- Li2Pb3NpS6 in No. 12: ML-DFT (r2SCAN) predicted band gap with SOC 1.06 eV